Machine-learning estimates, not calculations

Crystal  Method  Remark  Work of separation [J/m²]
TbHg(100) on top of SnS$_{2}$(0001)  ML-estimated r2SCAN+rVV10  this method failed a lab check: work of separation  4.28
P-6m2 WN(10-10) on I4/mmm ZrAl3(101)  ML-estimated r2SCAN+rVV10  -  2.79
Zr(0001) on top of ZnGeO$_{3}$(0001)  ML-estimated r2SCAN+rVV10  this method failed a lab check: work of separation  2.12
SrF$_{2}$(110) on top of BiFeO$_{3}$(11-20)  ML-estimated r2SCAN+rVV10  -  1.03
Cmcm ZrSi(001) on P212121 GeF2(101)  ML-estimated r2SCAN+rVV10  this method failed a lab check: work of separation  1.77
ThP(100) on top of Cs$_{2}$O(0001)  ML-estimated r2SCAN+rVV10  this method failed a lab check: work of separation  0.33
Fe$_{2}$O$_{3}$(01-12) on top of AgGaTe$_{2}$(110)  ML-estimated r2SCAN+rVV10  -  0.42
PbTe(100) on top of FeSi(110)  ML-estimated r2SCAN+rVV10  -  1.1
I-42d AgInSe2(110) on Fm-3m Li2Se(110)  ML-estimated r2SCAN+rVV10  -  0.89
Fm-3m NiSi2(111) on P63/mmc TlInS2(0001)  ML-estimated r2SCAN+rVV10  this method failed a lab check: work of separation  0.44
Pm-3m SrZrO3(100) on I-42m Cu2CdSiTe4(001)  ML-estimated r2SCAN+rVV10  -  0.85
LaH$_{2}$(111) on top of YF$_{3}$(101)  ML-estimated r2SCAN+rVV10  this method failed a lab check: work of separation  0.86
Ta$_{2}$Ni(211) on top of LaB$_{6}$(111)  ML-estimated r2SCAN+rVV10  -  3.53
DyH$_{2}$(111) on top of monoclinic MoO$_{2}$(010)  ML-estimated r2SCAN+rVV10  -  2.72
SrGa$_{4}$(101) on top of MoC(10-10)  ML-estimated r2SCAN+rVV10  -  2.7
PtTe(0001) on top of SnO$_{2}$(100)  ML-estimated r2SCAN+rVV10  this method failed a lab check: work of separation  0.37